These notes report only estimates from a machine-learned model of what the named methods would give, not calculations or measurements. Some random noise has been added.

The surrogate HSE06 hybrid DFT number for the binding energy (neutral pair from neutral constituents, energy cost of separating the pair) of the Mn–Mn complex (Mn(i)–Mn(i)) in zinc selenide (ZnSe) is about 2.24 eV.
Density functional theory with surrogate HSE06 hybrid DFT puts the binding energy of the complex for neutral defects (positive = bound) for a complex of sodium in an interstitial position and a sodium dopant on an yttrium site in C-type yttrium oxide at 5.88 eV.
Modelling a pair made of a Co-for-Sn substitution and an interstitial Na atom in rutile tin(IV) oxide (P4_2/mnm) with surrogate HSE06 hybrid DFT, one finds that the binding energy (positive if they attract) (between neutral defects) is about 3.1 eV.
Result for Bi on the O site neighboring Mn on the Ge site in rutile GeO2, surrogate HSE06 hybrid DFT level, binding energy E_b for neutral pair from neutral constituents (> 0 is attractive): 2.0 eV.
Next is the N_P-C_P complex in GaP, where surrogate HSE06 hybrid DFT puts the binding energy (positive if they attract) (between neutral defects) at 0.1 eV.
We report the surrogate HSE06 hybrid DFT binding energy (positive if they attract) (between neutral defects) for the (Co(i) + Sb(As)) complex in CuAu-I ordered In0.5Ga0.5As (#115, an ordered alloy) as 0.3 eV.
